Rough figures, taken from calculations and perturbed at random.

We report the approximate HSE06 with spin–orbit coupling ΦBn shift for Sn for Si in plane 3 (site 1, with 4 Si as neighbours) at a contact of amorphous Ti0.50Si0.50 on Si, sample 11 as 0.00 eV.
Here the ΦBn shift for Sb for Si in plane 5 (site 1, with 4 Si as neighbours) at a contact of amorphous Zr0.50Si0.50 on Si, sample 2 is given by approximate r2SCAN (Ansatz, unrelaxed, spin orbit: False) as -0.85 eV.
If you need the ΦBn shift for the Sb dopant occupying Si site 2 in plane 2 of an amorphous Ti₀.₅₀Si₀.₅₀ contact to Si (1 Ti and 4 Si nearest neighbors, sample 7), approximate r2SCAN (VASP, relaxed) gives -0.4 eV.
If approximate r2SCAN (VASP, relaxed) is used for Sn substituting for Si in plane 4 (site 1, 4 Si neighbors) at the a-Mo₀.₃₃Si₀.₆₇/Si interface, sample 2, the resulting ΦBn shift is -0.04 eV.
The ΦBn shift for B substituting for Si in plane 3 (site 2, 4 Si neighbors) at the a-Ni₀.₅₀Si₀.₅₀/Si interface, sample 3, according to approximate HSE06 with spin–orbit coupling, is 0.61 eV.
Estimated ΦBn shift for wide sample 1 of the contact of amorphous Ti₀.₅₀(Si,Ge)0.50 on Si₀.₅Ge₀.₅ with Ge replaced by S at plane 2, site 4 (2 Ge and 2 Si neighbours) (approximate r2SCAN (VASP, relaxed)): about -0.2 eV.
The table lists the approximate HSE06 with spin–orbit coupling ΦBn shift for the arsenic atom replacing silicon at film site 22, with 5 titanium and 2 silicon neighbours, in wide sample 6 of an amorphous Ti₀.₅₀Si₀.₅₀ contact to silicon as about 0.08 eV.
What does approximate HSE06 with spin–orbit coupling give for the ΦBn shift of the P-doped a-Ti₀.₅₀Si₀.₅₀/Si contact (sample 8, dopant on Si site 2 in the film, coordination 2 Ti + 4 Si)? about -0.06 eV.
Based on approximate HSE06 with spin–orbit coupling, the ΦBn shift for Si₀.₅Ge₀.₅ contacted by amorphous Ti₀.₅₀(Si,Ge)0.50 (sample 4) with Sb in place of Ge at site 3 of plane 4 (neighboring atoms: 1 Ge, 3 Si) is estimated at about -0.4 eV.
System: substitutional Ga at the Ge site with 8 Ti and 1 Si neighbours (site 13) in the amorphous layer of the a-Ti₀.₅₀(Si,Ge)0.50/Si₀.₅Ge₀.₅ contact (sample 3); functional: approximate HSE06 with spin–orbit coupling; ΦBn shift: 0.00 eV.
In approximate r2SCAN (VASP, relaxed, force limit: 0.015, k points: 4), the ΦBn shift associated with P substituting for Si in plane 5 (site 2, 4 Si neighbors) at the a-Ti₀.₃₃Si₀.₆₇/Si interface, sample 1 is about -1.04 eV.
The approximate HSE06 with spin–orbit coupling number for the ΦBn shift of B substituting for Si in plane 4 (site 1, 4 Si neighbors) at the a-Ti₀.₅₀Si₀.₅₀/Si interface, sample 1 is about 0.6 eV.
The predicted ΦBn shift for the Al impurity on the Si site surrounded by 7 Ti and 3 Si (site 11) in the amorphous layer of an a-Ti₀.₅₀(Si,Ge)0.50/Si₀.₅Ge₀.₅ contact (wide sample 3), using approximate HSE06 (Ansatz, unrelaxed), is 0.02 eV.
